Machine-learning estimates for possibly hypothetical materials

Compound & Space group & Case & Theory & Energy of formation [eV] \\
\hline
RhRuF6 & P312 & neutral vacancy on the rhodium sublattice (V_Rh), μ_Rh at the Rh-rich limit & ML-r²SCAN+rVV10 & 2.93 \\